Machine-learning estimates for possibly hypothetical materials.

Formula  Symmetry  Case  Functional  Remark  Trap level E_t − E_v (0/−) [eV]
BaSi(PO4)2  No. 12  point defect Pr_Ba  ML-DD-RSH-CAM  further charges may be stable; 4f levels left out  8.07